Estimates for ideal, clean interfaces

cubic ZrO₂(111) deposited on orthorhombic K₂S₃(110) / ML-predicted r2SCAN+rVV10 / work of separation: 0.46 J/m²